Please note that all values here are machine-learned estimates of the indicated method's results, not actual calculations or measurements. Some random noise has been added.

The energy of segregation (dopant at the optimal interface site minus dopant in the semiconductor) that ML-estimated r2SCAN assigns to the Nb_i defect at the interface between Sc (hcp) and Ge(110) (remark: an idealized interface) is -2.3 eV.
Q: What is the ML-estimated r2SCAN+rVV10 relaxed work of separation (cost per unit area of detaching the film, with the impurity on the more favourable face) for TaB(111) (CrB structure) coated with Na(110), with N at an areal density of 9.8 nm^-2 at the boundary (remark: this method has passed no lab check, and failed one on pairs that react)? A: 2.0 J/m2.
Result for a single Mg atom replacing Ge next to substitutional Ag on the Ge site in SiGe, ordered as zinc blende (the real alloy is random), ML-estimated HSE06 level, neutral-pair binding energy: about 0.51 eV.
In the ML-estimated HSE06 description of the nearest-neighbour configuration of substitutional Au on the Hf site and a single F atom replacing O in HfO2 (Pca21), the pair stabilization energy (energy saved by combining two neutral defects into a neutral complex) is 5.1 eV.
For reference, the ML-estimated HSE06 defect-pair binding energy (all species neutral, positive for attraction) for bixbyite Sc2O3 with an extra Au atom between lattice sites sitting right next to one Hf atom in an interstitial position is 3.33 eV.
The short answer is that the ML-estimated HSE06 neutral-pair binding energy for the S_i defect next to a single Zr interstitial in monoclinic HfO2 is 5.25 eV.
With ML-estimated r2SCAN, the dopant segregation energy for N on the Si sublattice at the interface of Si(001) with an overlayer of Er (remark: an idealized interface) is -3.70 eV.
Evaluating the overall binding energy for a dopant-vacancy complex of composition AsGaV in Si (Fd-3m) (remark: all defects neutral) with ML-estimated HSE06 gives 3.13 eV.
The ML-estimated r2SCAN prediction for the dopant segregation energy of the Mo interstitial at the ZrAs (relaxed from COD 9008970)/Si(111) interface (remark: an idealized interface) is -1.00 eV.
Note on the nearest-neighbour configuration of N substituting for Si and the Al interstitial in SiGe: pair stabilization energy (energy saved by combining two neutral defects into a neutral complex) with ML-estimated HSE06 is about 2.9 eV.
